Surrogate-model predictions

zinc gallate (100) [Fd-3m] on Ba3In2O6(001) [I4/mmm] by estimated r2SCAN+rVV10 -> work of separation 1.5 J/m²
PtSb(10-10) [P63/mmc] on molybdenum ditelluride (0001) [P63/mmc] by estimated r2SCAN+rVV10 (remark: this method failed a lab check: work of separation) -> work of separation 0.3 J/m²